ML estimates for possibly hypothetical materials.

## monolayer MoSSe (Se side down) on Ru(10-11)
ML-r2SCAN+rVV10 results
W_ad (unrelaxed): 1.54 J/m2

## layered perovskite NiRb2F4, absolute temperature 300 K
ML-r2SCAN+U results
isotopically pure κ_ph: 2.96 W m-1 K-1

## amorphous Ni69B24Nb7
ML-r2SCAN meta-GGA results
remark: a learned potential made the glass
energy of formation ΔE_f: -0.15 eV atom⁻¹

## Ni3Si deposited on BAs (110)
ML-r2SCAN with HSE06 band edges results
remark: this method failed a lab check
electron injection barrier: 1.44 eV

## TlKCs2F6 [C2/m, #12]
ML-r2SCAN meta-GGA results
effective hole mass: 6.9 m_0

## amorphous Co87B10Mo3
ML-r2SCAN meta-GGA results
remark: a learned potential made the glass; the modulus is about 15% above a fully relaxed glass's
elastic modulus: 164 GPa

## BiGeTe3 [R-3]
ML-r2SCAN meta-GGA results
effective hole mass: 0.46 m_0

## 2L-YO(OH)2
ML-r2SCAN+rVV10 results
remark: this method failed a lab check
work of adhesion: 0.717 J/m2

## monolayer phosphorene on Bi(0001)
ML-r2SCAN+rVV10 results
W_ad (unrelaxed): 0.36 J/m2

## Pt7Cu deposited on Ge (110)
ML-r2SCAN meta-GGA results
interface energy per unit area: -1.24 J/m2

## P41212 TeO2(100) on Pm-3m K3AuO(110)
ML-r2SCAN+rVV10 with HSE06 band edges results
barrier height for holes going from TeO2 to K3AuO: -1.90 eV

## Ag7K7Sb2O12 [P2/m, #10]
ML-r2SCANh results
remark: without LO-TO splitting
maximum zone-center phonon frequency (no LO-TO splitting): 664 1/cm